Estimated by a model fitted to DFT

[surrogate HSE06] HfZrO4 in Pc, W_Hf-K_i pair, an ordered alloy: binding energy (positive if they attract) (W_Hf(-4) + K_i(+1) → W_Hf–K_i(-3)) = 1.37 eV